CdNO3F (space group P21/c) by ML-r2SCAN+rVV10 => predicted minimum direct band gap 3.78 eV
ordered Cs₁.₅Rb₀.₅CaO₂ (space group I4/mmm) by ML-HSE06 => predicted minimum direct band gap 3.81 eV
manganese bismuth selenide MnBi₂Se₄ (space group C2/m) by ML-HSE06 => predicted minimum direct band gap 1.49 eV
potassium titanium tin fluoride K₈Ti₃SnF₂₄ (space group Fm3̄m) by ML-r2SCAN => predicted minimum direct band gap 5.12 eV
Hf(SeO₄)₂ (space group P3̄m1) by ML-HSE06 => predicted minimum direct band gap 5.78 eV
Zn3O(CrO4)2 (space group Pn-3) by ML-HSE06 => predicted minimum direct band gap 3.65 eV
KTlGa2Cl8 (space group R-3) by ML-r2SCAN+rVV10 => predicted minimum direct band gap 5.13 eV
NaCuO2 (space group C2/m) by ML-r2SCAN => predicted minimum direct band gap 1.20 eV